Neural-network predictions for possibly hypothetical materials (not simulated directly)

| compound | theory | remark | ΦBn [eV] |
|---|---|---|---|
| MoSi2(001)/InSe(0001) [P63/mmc] Schottky contact | ML-r2SCAN+rVV10 with HSE06 band edges | this method failed a lab check | -0.06 |
| Na(110)/BaZnOS(010) Schottky contact | ML-r2SCAN+rVV10 with HSE06 band edges | this method failed a lab check | 0.23 |
| Ir(110)/Ag2O(100) Schottky contact, fit 3 | ML-r2SCAN+rVV10 with HSE06 band edges | this method failed a lab check | 0.12 |
| NdZn(110)/MgAl2O4(110) Schottky contact | ML-r2SCAN+rVV10 with HSE06 band edges | this method failed a lab check; 4f levels left out | 2.59 |